Surrogate-model predictions

surrogate r2SCAN+rVV10 gives a δ-Ni₂Si (100)/tetragonal HfSiS (001) junction a W_sep of 1.7 J m-2.

surrogate r2SCAN+rVV10 gives a cubic Xe (100)/cuprite Cu₂O (111) junction a W_sep of 0.2 J m-2.

surrogate r2SCAN+rVV10 predicts that a B20 PdGa (100)/hexagonal Hf (101̄0) junction has a W_sep of 3.8 J m-2.

surrogate r2SCAN+rVV10 gives a tetragonal NbAs (101)/tetragonal Ba₂ZnN₂ (101) junction (remark: this method failed a lab check: work of separation) a W_sep of 0.9 J m-2.